Formula & Theory & Remark & Barrier height Φ$_{Bn}$ [eV] \\
\hline
Cs2PtCl6(111) [Fm-3m] contacted by Al(100) [Fm-3m] & ML-r2SCAN+rVV10 with HSE06 band edges & this method failed a lab check & 0.81 \\